Estimates from a network trained on simulations for possibly hypothetical materials:

Calculations on NaSbO3/SrHfO3 on Ba0.5Sr0.5TiO3(001) with an ML model of a dielectric-dependent hybrid+SOC (remark: this method failed a lab check) yield a hole barrier from the first layer into the second of -0.31 eV. With an ML model of a dielectric-dependent hybrid+SOC, we obtain for SrHf0.5Ge0.5O3/Sr0.5Pb0.5SnO3 on CaTiO3(001) (remark: this method failed a lab check) a hole barrier from the first layer into the second of -1.15 eV. Calculations on the junction between β-AlGaO3 and β-Al0.5In0.25Ga1.25O3, pseudomorphic on β-AlGaO3(−201) with an ML model of a dielectric-dependent hybrid+SOC (remark: this method failed a lab check) yield a hole barrier from the first layer into the second of -0.43 eV. Calculations on the junction between β-Al0.25In0.25Ga1.5O3 and β-Al1.5In0.25Ga0.25O3, pseudomorphic on β-Al0.5In0.25Ga1.25O3(001) with an ML model of a dielectric-dependent hybrid+SOC (remark: this method failed a lab check) yield a hole barrier from the first layer into the second of 0.31 eV. With an ML model of a dielectric-dependent hybrid+SOC, we obtain for SrZr0.5Ti0.5O3/SrZr0.5Hf0.5O3 on NdScO3(001) (remark: this method failed a lab check) a hole barrier from the first layer into the second of 0.36 eV. Calculations on the junction between LaScO3 and BaSnO3, pseudomorphic on Ba0.5Pb0.5ZrO3(001) with an ML model of a dielectric-dependent hybrid+SOC (remark: this method failed a lab check) yield a hole barrier from the first layer into the second of 0.45 eV. Calculations on the junction between LaLuO3 and La0.5Y0.5Al0.25Sc0.75O3, pseudomorphic on BaHf0.75Ge0.25O3(001) with an ML model of a dielectric-dependent hybrid+SOC (remark: this method failed a lab check) yield a hole barrier from the first layer into the second of 0.24 eV. Calculations on the junction between Ba0.5Pb0.5Ti0.5Ge0.5O3 and KNbO3, pseudomorphic on PbHf0.25Sn0.75O3(001) with an ML model of a dielectric-dependent hybrid+SOC (remark: this method failed a lab check) yield a hole barrier from the first layer into the second of 0.32 eV. With an ML model of a dielectric-dependent hybrid+SOC, we obtain for β-Al1.25Ga0.75O3/β-Al0.75In0.25GaO3 on β-Al0.5Ga1.5O3(010) (remark: this method failed a lab check) a hole barrier from the first layer into the second of -0.10 eV. Calculations on the junction between Pb0.5Ba0.5TiO3 and SrHf0.5Zr0.5O3, pseudomorphic on PrScO3(001) with an ML model of a dielectric-dependent hybrid+SOC (remark: this method failed a lab check) yield a hole barrier from the first layer into the second of 1.33 eV. With an ML model of a dielectric-dependent hybrid+SOC, we obtain for K0.5Ag0.5NbO3/La0.5Y0.5ScO3 on Sr0.5Pb0.5Hf0.75Sn0.25O3(001) (remark: this method failed a lab check) a hole barrier from the first layer into the second of 0.49 eV. With an ML model of a dielectric-dependent hybrid+SOC, we obtain for the junction between β-In0.5Al0.5GaO3 and β-Al0.25In0.25Ga1.5O3, pseudomorphic on β-Al0.25Ga1.75O3(010) (remark: this method failed a lab check) a hole barrier from the first layer into the second of 0.21 eV.